Estimated by a model fitted to DFT

CuAu(101) deposited on rock salt-type calcium oxide (110); estimated r²SCAN+rVV10 (remark: this method failed a lab check: a work of adhesion's change between two substrates); work of separation 1.51 J/m²
P6/mmm ScB2(0001) on P63/mcm Sc5Ge3(0001); estimated r²SCAN+rVV10; work of separation 4.52 J/m²
titanium(0001)/tantalum(V) nitride (001); estimated r²SCAN+rVV10 (remark: this method failed a lab check: work of separation); work of separation 5.12 J/m²
silver(110)/strontium orthotitanate (110); estimated r²SCAN+rVV10 (remark: this method failed a lab check: work of separation); work of separation 0.71 J/m²